Surrogate-model predictions

hexagonal boron nitride, Na–Si complex (Na_B–Si_B) | ML-estimated HSE06 | binding energy of the complex (neutral pair from neutral constituents, positive if bound) 3.29 eV
gallium monoarsenide, vacancy–K complex (V_Ga–K_i) | surrogate HSE06 | binding energy of the complex (V_Ga³⁻ + K_i⁺ → (V_Ga-K_i)²⁻, positive if bound) 1.6 eV
alpha-quartz silicon(IV) oxide [P3_221], Be–Re complex (Be_Si–Re_Si) | ML-estimated HSE06 (remark: shallow levels aren't counted) | transition level ε(0/-) measured from the VBM 3.36 eV
elemental silicon, O–Cu complex (O_Si–Cu_i) | ML-estimated HSE06 | binding energy of the complex (O_Si⁰ + Cu_i⁺ → (O_Si-Cu_i)⁺, positive if bound) 1.06 eV
ferroelectric orthorhombic hafnium dioxide, Si–W complex (Si_Hf–W_Hf) | ML-estimated HSE06 | binding energy of the complex (n-type limit, E_F = E_c, positive if bound) -0.93 eV
θ-Al2O3 [C2/m], N on O's site next to interstitial Co | ML-predicted HSE06 (remark: shallow levels aren't counted) | transition level ε(3+/2+) measured from the VBM 0.12 eV
romarchite (tin(II) oxide), Be–Mn complex (Be_i–Mn_i) | surrogate HSE06 | binding energy of the complex (E_F = E_v + E_g/2, positive if bound) -0.19 eV
gallium(III) antimonide, Ti–H complex (Ti_Ga–H_i) | surrogate HSE06 | binding energy of the complex (Ti_Ga⁺ + H_i⁻ → (Ti_Ga-H_i)⁰, positive if bound) 0.76 eV
germanium, S–Ni complex (S_Ge–Ni_i) | ML-predicted HSE06 (remark: shallow levels aren't counted) | transition level ε(+/0) measured from the VBM 0.25 eV
carbon [Fd-3m], Al–Pd complex (Al_C–Pd_C) | surrogate HSE06 | binding energy of the complex (Al_C⁻ + Pd_C⁺ → (Al_C-Pd_C)⁰, positive if bound) 2.71 eV
fluorite-type cobalt disilicide, migration of the Mn_Si–V_Si pair | estimated r2SCAN | migration barrier 1.86 eV
cubic Sc2O3 [Ia-3], C on O's site next to N on O's site | ML-HSE06 | binding energy of the complex (C_O²⁺ + N_O⁻ → (C_O-N_O)⁺, positive if bound) 2.58 eV
tetragonal strontium titanium oxide, migration of the Ni interstitial, net charge +4 | estimated r2SCAN | migration barrier 2.34 eV
ZnTe [F-43m], Cl on Te's site next to Ti on Zn's site | estimated HSE06 | binding energy of the complex (Cl_Te⁻ + Ti_Zn⁰ → (Cl_Te-Ti_Zn)⁻, positive if bound) 0.6 eV
sinoite (disilicon dinitride oxide), O vacancy neighboring a vanadium interstitial defect | ML-predicted HSE06 | binding energy of the complex (V_O⁰ + vanadium_i⁻ → (V_O-vanadium_i)⁻, positive if bound) 2.48 eV
alpha-quartz germanium oxide, Ba–vacancy complex (Ba_Ge–V_Ge) | estimated HSE06 (remark: shallow levels aren't counted) | transition level ε(+/0) measured from the VBM 1.38 eV
baddeleyite (zirconium oxide), Al–W complex (Al_Zr–W_Zr) | surrogate HSE06 | binding energy of the complex (Al_Zr⁻ + W_Zr⁺ → (Al_Zr-W_Zr)⁰, positive if bound) 0.41 eV
rhombohedral lithium metatantalate, migration of the Br interstitial, singly positive | ML-estimated r2SCAN | migration barrier 1.34 eV
zircon-type hafnium(IV) silicate, migration of the Mn interstitial, net charge 0 | estimated HSE06 | migration barrier 0.54 eV
aluminium nitride, Te–vacancy complex (Te_N–V_Al) | ML-predicted HSE06 (remark: shallow levels aren't counted) | transition level ε(0/2-) measured from the VBM 3.04 eV
c-indium sesquioxide, S–K complex (S_O–K_i) | surrogate HSE06 (remark: shallow levels aren't counted) | transition level ε(3+/+) measured from the VBM 1.24 eV
indium gallium zinc oxide [P2/m], Y–F complex (Y_Zn–F_i), chemically ordered alloy | ML-predicted HSE06 (remark: shallow levels aren't counted) | transition level ε(+/0) measured down from the CBM 2.45 eV
magnesium monoxide, Cu–Li complex (Cu_Mg–Li_i) | ML-predicted HSE06 | binding energy of the complex (Cu_Mg⁺ + Li_i⁺ → (Cu_Mg-Li_i)²⁺, positive if bound) -0.19 eV
HfZrO4 [Pc], S on O's site next to a vacancy of O, an ordered alloy | ML-estimated HSE06 | binding energy of the complex (S_O²⁺ + V_O²⁺ → (S_O-V_O)⁴⁺, positive if bound) 0.54 eV